According to ML-r2SCAN, the (101) surface of DyBiPSe6 (I41/acd) (remark: 4f levels left out) has a predicted electronic band gap of the surface of 0.81 eV.

At the ML-r2SCAN level, the Fe1 O6 Y2 (011) surface (P21/c, #14) shows a predicted electronic band gap of the surface of 0.38 eV.

At the ML-r2SCAN level, the (100) surface of GaBO3 (Pnma) shows a predicted electronic band gap of the surface of 3.87 eV.

At the ML-r2SCAN level, the clinopyroxene CaMgGe2O6 (110) surface shows a predicted electronic band gap of the surface of 3.57 eV.

According to ML-r2SCAN, the La2 O4 Se1 Si1 (100) surface (Pbcm, #57) has a predicted electronic band gap of the surface of 2.74 eV.

According to ML-r2SCAN, the Ba1 Ni1 O5 Tb2 (100) surface (Immm, #71) (remark: 4f levels left out) has a predicted electronic band gap of the surface of 2.47 eV.

At the ML-r2SCAN level, the C1 La1 N2 (11-20) surface (R-3m, #166) shows a predicted electronic band gap of the surface of 2.08 eV.

According to ML-r2SCAN, the Cd1 O8 V3 (001) surface (P-1, #2) has a predicted electronic band gap of the surface of 0.86 eV.

At the ML-r2SCAN+rVV10 level, the Bi1 S3 Y1 (102) surface (Pnma, #62) shows a predicted electronic band gap of the surface of 1.57 eV.

According to ML-r2SCAN+rVV10, the ordered W0.5Mo0.5SeS (001) surface (P21, #4) has a predicted electronic band gap of the surface of 1.04 eV.

At the ML-r2SCAN+rVV10 level, the (001) surface of Rb3BN2 (C2/c) shows a predicted electronic band gap of the surface of 0.93 eV.

At the ML-r2SCAN level, the Al3 Ba3 Ge2 Nb1 O14 (10-10) surface (P321, #150) shows a predicted electronic band gap of the surface of 3.47 eV.

According to ML-r2SCAN+U, the Mg1 O4 V1 (201) surface (Cmmm, #65) has a predicted electronic band gap of the surface of 0.63 eV.

At the ML-r2SCAN+rVV10 level, the Ag1 S1 Se1 Y1 (110) surface (Cmm2, #35) shows a predicted electronic band gap of the surface of 1.41 eV.

At the ML-r2SCAN level, the Cs1 F4 La1 (100) surface (Pnma, #62) shows a predicted electronic band gap of the surface of 6.62 eV.

At the ML-r2SCAN level, the La2 O6 W1 (001) surface (C2/c, #15) shows a predicted electronic band gap of the surface of 3.31 eV.

According to ML-r2SCAN+rVV10, the Cl3 Ga1 (110) surface (C2/m, #12) has a predicted electronic band gap of the surface of 4.39 eV.

At the ML-r2SCAN+U level, the Sr1 Te7 Ti3 (100) surface (Pnma, #62) shows a predicted electronic band gap of the surface of 0.24 eV.

According to ML-r2SCAN, the (010) surface of SiN3 (Imma) has a predicted electronic band gap of the surface of 2.22 eV.

At the ML-r2SCAN level, the As1 Be1 Cu2 N1 S3 (010) surface (Cm, #8) shows a predicted electronic band gap of the surface of 0.31 eV.

At the ML-r2SCAN+rVV10 level, the Al1 Bi1 La2 S6 (100) surface (P21/m, #11) shows a predicted electronic band gap of the surface of 1.88 eV.

At the ML-r2SCAN level, the Ba1 Mo1 O4 (210) surface (I41/amd, #141) shows a predicted electronic band gap of the surface of 4.14 eV.

According to ML-r2SCAN, the C1 Ga1 O1 Sc1 (11-20) surface (P63mc, #186) has a predicted electronic band gap of the surface of 1.55 eV.

According to ML-r2SCAN, the layered antiperovskite Na4OI2 (001) surface has a predicted electronic band gap of the surface of 3.12 eV.